Approximate values from a learned model.

| compound | space group | system | functional | remark | result |
|---|---|---|---|---|---|
| cubic PbS (110) on an orthorhombic BaZnOS (010) substrate | - | - | ML-r²SCAN+rVV10 | this method failed a lab check | work of separation W_sep 0.52 J/m2 |
| cubic Nb14V7Ga3 | #216 | - | ML-r²SCAN | - | formation energy -0.09 eV/atom |
| trigonal YCu3Te3 | #147 | - | ML-r²SCAN | - | electronic dielectric constant 12.0 |
| cubic Hf6GeSc | #200 | - | ML-r²SCAN | - | shear modulus 51 GPa |
| crystalline HfTaN2/Al2O3, with 7 interfacial O atoms per nm² | - | - | ML-r²SCAN | a learned potential made the glass | work per unit area to separate the interface without relaxation 4.37 J/m2 |
| a-SiHfYOx (Si:Hf:Y = 63:24:13) | - | - | ML-r²SCAN+rVV10 | a learned potential made the glass | energy of formation ΔEf -3.24 eV/atom |
| a-SiMgTiOx (Si:Mg:Ti = 51:42:7) | - | - | ML-r²SCAN | a learned potential made the glass | per-atom formation energy -2.94 eV/atom |
| triclinic XeTe4O4F20 | #2 | - | ML-r²SCAN+rVV10 | - | predicted energy gap 3.15 eV |
| SrPdGa6 | P4/mmm | (221) surface | ML-r²SCAN | - | γ_surf 0.94 J/m2 |
| a-SiAlHfOx (Si:Al:Hf = 51:27:22) | - | - | ML-r²SCAN | a learned potential made the glass | zero-frequency dielectric constant 6.98 |
| ZnO (10-10)/Sc interface | - | - | ML-r²SCAN with HSE06 band edges | this method failed a lab check | electron barrier height -0.13 eV |
| rhombohedral Ti2NbFe9 (10-14) | #166 | - | ML-r²SCAN | - | WF 4.00 eV |